A fitted model's guesses for real and hypothetical materials

| compound | space group | theory | estimated electronic band gap [eV] |
|---|---|---|---|
| La3MnInS7 | P6_3 | ML-hybrid DFT (HSE06) | 3.0 |
| Mg15CaZr4Ti12O48 | R3m | ML-hybrid DFT (HSE06) | 5.1 |
| BiCuMgS3 | P2_1/m | ML-hybrid DFT (HSE06) | 1.4 |
| LiMg2AlTe4 | P312 | ML-GW (G0W0@r2SCAN) | 3.5 |